formula	symmetry	system	theory	remark	result
CuSi₂P₃	Cc	tellurium at the silicon position (TeSi), in the growth that favours it most	ML-r²SCAN with HSE06 band edges	further charges may be stable	formation energy with the Fermi level at midgap 2.36 eV
lanthanum scandium oxide La₄Sc₂O₉	P2₁/c	interchange of one Sc atom and one La atom, charge: 0	ML-DFT (r2SCAN)	-	site-exchange energy for two neighboring atoms 1.66 eV
Ir (111)–1L SnSe interface	-	-	ML-r²SCAN+rVV10	-	work of separation without relaxation 1.81 J m-2
a-SiO₂/a-HfO₂ (oxide layer: 75% Ag + 25% Be)	-	-	ML-DFT (r2SCAN)	a learned potential made the glass; this method failed a lab check; the HfO2 is largely crystalline	threshold-voltage change (ΔVTH) -0.816 V
Rb2Na4DyRhCl12	C2/m	-	ML-r²SCAN+rVV10	-	mh 13.8 m0
Na2CaP2As6·8H2O	C2/c	(11-1) surface, from the bulk band edges	ML-r²SCAN+rVV10	-	E_vac − E_VBM 5.46 eV
barium zinc selenide BaZn₄Se₅	P4̄m2	(114) face	ML-r²SCAN+rVV10	-	E_vac − E_VBM 5.31 eV
CrSi/Si (100) metal-semiconductor junction, with interfacial Ag	-	-	ML-r²SCAN with HSE06 band edges	this method failed a lab check	n-type Schottky barrier 0.59 eV
calcium copper magnesium oxide CaCuMg₃₀O₃₂	P4/mmm	(001) face	ML-DFT (r2SCAN)	-	E_vac − E_VBM 3.79 eV
bismuth (Bi)	C2/m	isolated Sn impurity	ML-r²SCAN+rVV10	-	solution energy relative to the elemental solute 0.20 eV
potassium yttrium thorium telluride K₃Y₃ThTe₈	R3̄m	-	ML-r²SCAN+rVV10	-	mh 0.69 m0
Sb2SiSe7	P1	F on Se's site	ML-r²SCAN with HSE06 band edges	further charges may be stable	acceptor level (−1/0) above Ev 1.11 eV
bilayer AlTe	-	-	ML-r²SCAN+rVV10	this method failed a lab check	energy per unit area required to separate the layers 0.215 J m-2
AuZn (110) contact to Sr₂Nb₂O₇ (010)	-	-	ML-r²SCAN+rVV10 with HSE06 band edges	this method failed a lab check	n-type Schottky barrier 0.17 eV
rhombohedral Al₂O₃ (011̄2) with a NaErS₂ (0001) overlayer	-	-	ML-r²SCAN+rVV10 with HSE06 band edges	4f levels left out	valence band offset of NaErS₂ with respect to Al₂O₃ 2.99 eV
NaZn₂O₄B	R3c	-	ML-hybrid DFT (HSE06)	-	ε_inf 2.66